| compound | space group | functional | ρ(300 K) [uOhm cm] |
|---|---|---|---|
| hexagonal YIrSn2 | P-62m | ML-DFT-PBEsol | 29.1 |
| hexagonal PdMg | P6_3/mmc | ML-PBEsol with spin–orbit coupling | 5.6 |
| tetragonal ThIrAu3 | I4mm | ML-DFT-r2SCAN | 25.9 |
| rhombohedral Cr7Tc | R-3m | ML-PBEsol with spin–orbit coupling | 34.0 |
| tetragonal Y4Cr2FePd | P-4 | ML-DFT-r2SCAN | 99 |
| cubic LiCr2S4 | Fd-3m | ML-PBEsol with spin–orbit coupling | 119 |
| trigonal ordered AgTe1.75Se0.25 | P-3m1 | ML-PBEsol with spin–orbit coupling | 51 |
| Sc3Sb2S | P-3m1 | ML-DFT-r2SCAN | 31.5 |
| cubic Sr6Si2N | Fm-3m | ML-DFT-r2SCAN | 97 |
| orthorhombic CrMnB2 | Amm2 | ML-DFT-r2SCAN | 36.4 |
| cubic Ti3Sc3O | Fd-3m | ML-DFT-r2SCAN | 217 |
| tetragonal LaSc4P2 | P4_2/mnm | ML-DFT-r2SCAN | 110 |